# ML estimates for known or invented materials

When the a-ZrO2/Lu3Ir interface is calculated with ML-DFT (r2SCAN) (remark: a learned potential made the glass; this method failed a lab check), the effective work function (EWF) is 3.6 eV.
When Fe(110) deposited on MoSi2(001) is calculated with ML-r2SCAN+rVV10 (remark: this method failed a lab check), the ideal work of separation is 4.3 J/m2.
We ran ML-hybrid DFT (HSE06) on SrPtAu4F7 in C2/c and found that its predicted electronic band gap is 0.3 eV.
When Cu6Zn6Sn in Immm is calculated with ML-DFT (r2SCAN), the predicted electronic band gap is 0.0 eV.
We ran ML-DFT (r2SCAN) on CaLaB12 in P4/mmm and found that its resistivity ρ at 300 K is 11 μΩ·cm.
When HfZnSi3 in P4212 is calculated with ML-DFT (r2SCAN), the direction-averaged coefficient of linear thermal expansion (CLTE) at 300 K is 11 ×10⁻⁶ K⁻¹.
When ordered Zr0.5Ti1.5C in P-62c is calculated with ML-r2SCAN, quasi-harmonic to first order, the α_V/3 at 300 K (r2SCAN) is 6 ×10⁻⁶ K⁻¹.
We ran ML-hybrid DFT (HSE06) on InV5O8 in P-1 and found that its electronic dielectric constant is 7.2.
When a C_Si center in Sr2Si3O8 in P21/c is calculated with ML-hybrid DFT (HSE06) (remark: further charges may be stable), the acceptor ionization energy (0/-) is 5.3 eV.
We ran ML-r2SCAN+rVV10 on rhombohedral BaTiO3(11-20) grown on fcc Au(111) (remark: this method failed a lab check) and found that its ideal work of separation is 0.8 J/m2.
When In0.8125Ga0.1875As/In0.375Ga0.625As on In0.6875Al0.3125P(001) is calculated with ML-HSE06+SOC (remark: this method failed a lab check), the conduction band offset E_c(second layer) − E_c(first layer) is 0.2 eV.
We ran ML-DFT (r2SCAN) on YCuFeO4 in P2/m (at 300 K) and found that its isotopically pure lattice thermal conductivity is 9 W/(m K).
When YFe2Si3 in Cmcm is calculated with ML-DFT (r2SCAN), the intraband plasma frequency is 2.3 eV.
We ran ML-hybrid DFT (HSE06) on RhGeS in P21/c and found that its predicted electronic band gap is 0.9 eV.
When CsV6NiO12F3 in P-31m is calculated with ML-hybrid DFT (HSE06), the predicted electronic band gap is 2.5 eV.
We ran ML-r2SCAN+rVV10 on PdSe2 monolayer supported on Sb(0001) and found that its energy per unit area to separate the interface into unrelaxed slabs is 0.3 J/m2.
We ran ML-DFT (r2SCAN) on La4Zn2F in Fd-3m and found that its bulk modulus is 49 GPa.
When VCoSi on Si(111), with segregated In is calculated with ML-r2SCAN with HSE06 band edges (remark: this method failed a lab check), the n-type Schottky barrier height is 0.5 eV.
We ran ML-r2SCAN+rVV10 on RbInAl2Cl8 in R-3 and found that its m_h is 6 m_0.
We ran ML-r2SCAN+rVV10 on CsCuMoTe4 in I-4 and found that its rigidity modulus is 10 GPa.
When KBiMgS3 in Cmcm is calculated with ML-hybrid DFT (HSE06), the predicted electronic band gap is 2.2 eV.
When Sr2Ni2Sc in R-3m is calculated with ML-r2SCAN+rVV10, the intraband plasma frequency is 3.4 eV.
When antiperovskite K3OI(100) grown on spinel MgSc2S4(100) is calculated with ML-r2SCAN+rVV10 (remark: this method failed a lab check), the ideal work of separation is 1.5 J/m2.
We ran ML-DFT (r2SCAN) on the (100) Ba5Zr2N6 surface in C2/c and found that its valence band maximum below the vacuum level is 1.8 eV.
When SnF2 in I-4m2 is calculated with ML-DFT (r2SCAN), the enthalpy of formation is -2.4 eV/atom.
When Ni4IrO6 in R-3c is calculated with ML-DFT (r2SCAN), the direction-averaged coefficient of linear thermal expansion (CLTE) at 300 K is 9 ×10⁻⁶ K⁻¹.
When the (112) surface of La3ScAg4 in P4/mmm is calculated with ML-DFT (r2SCAN), the electron work function is 3.0 eV.
We ran ML-r2SCAN with HSE06 band edges on N on O's site in CaGeO3 in Pnma (remark: further charges may be stable) and found that its acceptor ionization energy (0/-) is 2.3 eV.
When the (110) Be2GaSbTe2 surface in Cc is calculated with ML-r2SCAN+rVV10, the E_surf is 0.6 J/m2.
When a Zr_Y center in YVO4 in I41/a (growth conditions most conducive to defect formation) is calculated with ML-r2SCAN with HSE06 band edges (remark: further charges may be stable), the ΔH_f (E_F = E_VBM + E_g/2) is -0.6 eV.
We ran ML-DFT (r2SCAN) on La4Ag2Sn3Ge4Au6 in C2/m and found that its bulk modulus is 89 GPa.
When SrHgSn2O6 in Pmn21 (300 K) is calculated with ML-DFT (r2SCAN), the isotopically pure lattice thermal conductivity is 3 W/(m K).